Surrogate-model predictions

LuIr2(100)/LaNi2(100) stack by ML-r2SCAN+rVV10 -> interface separation energy 4.5 J m⁻²
TaMoN(001)/Mo3Al2C(100) stack by ML-r2SCAN+rVV10 -> interface separation energy 2.8 J m⁻²
Y5Si3(0001)/Fe2O3(0001) stack by ML-r2SCAN+rVV10 (remark: this method failed a lab check: work of separation) -> interface separation energy 3.5 J m⁻²
Fd-3m LuIr2(110) on P4/mmm TlAlF4(001) by ML-r2SCAN+rVV10 (remark: this method failed a lab check: work of separation) -> interface separation energy 0.8 J m⁻²
Cu6Sn5(100)/Ni2Si(001) stack by ML-r2SCAN+rVV10 -> interface separation energy 2.7 J m⁻²
V3Sb(111)/Ga(001) stack by ML-r2SCAN+rVV10 -> interface separation energy 3.2 J m⁻²
Hf3Si2(111)/ZrTe(10-10) stack by ML-r2SCAN+rVV10 -> interface separation energy 1.4 J m⁻²
Ag2ZnSiS4(010)/La2O2Se(01-11) stack by ML-r2SCAN+rVV10 -> interface separation energy 0.6 J m⁻²
TaMoN(001)/Pd4Se(110) stack by ML-r2SCAN+rVV10 -> interface separation energy 2.4 J m⁻²
Fe(110)/ZrS2(0001) stack by ML-r2SCAN+rVV10 (remark: this method failed a lab check: work of separation) -> interface separation energy 1.7 J m⁻²
PtAl(110)/Ho(10-11) stack by ML-r2SCAN+rVV10 -> interface separation energy 3.6 J m⁻²
Pm-3m Ti3AlC(111) on P4/nmm BaZrN2(001) by ML-r2SCAN+rVV10 (remark: this method failed a lab check: work of separation) -> interface separation energy 1.2 J m⁻²
Fd-3m YNi2(100) on I4/m Nb5Se4(110) by ML-r2SCAN+rVV10 -> interface separation energy 2 J m⁻²
RbNdSe2(10-11)/LiF(100) stack by ML-r2SCAN+rVV10 -> interface separation energy 0.2 J m⁻²
PtIn2(111)/PrPt2(100) stack by ML-r2SCAN+rVV10 -> interface separation energy 2.4 J m⁻²
Zr3O(10-11)/Ba2OTe(001) stack by ML-r2SCAN+rVV10 (remark: this method failed a lab check: work of separation) -> interface separation energy 1 J m⁻²